Surrogate-model predictions

Formula & Space group & Case & Theory & Result \\
\hline
ferroelectric orthorhombic HfO2 & - & P substituting for Hf beside a C atom occupying an O site & ML-predicted HSE06 & binding energy associated with C_O(-2) + P_Hf(-1) → C_O–P_Hf(-3) 0.89 eV \\
4H-SiC & P63mc & first-neighbour pair formed by an extra N atom between lattice sites and the Ru-on-Si substitution & ML-HSE06 & binding energy (positive if they attract) (Fermi level at the valence band's top) -0.29 eV \\
hexagonal GaN & - & interstitial F with the Te_N substitutional defect as its nearest neighbour & estimated HSE06 & pair binding energy for a Fermi level at mid-gap 0.88 eV \\
quartz (SiO2) & P3221 & P_O substitution paired with an extra, interstitial hydrogen atom & surrogate HSE06 & binding energy associated with P_O(-1) + H_i(+1) → P_O–H_i(0) 3.31 eV \\